Within ML-DFT (r2SCAN), tetragonal K1 O4 Re1 (space group I4_1/a) (T = 300 K) is found to have a four phonon percent of heat carrying phonons scattering of 21.1.
rhombohedral Ba1 Ge1 H6 (space group R-3m) was studied in ML-DFT (r2SCAN), where its electron mass (along c) equals 0.46 m_e.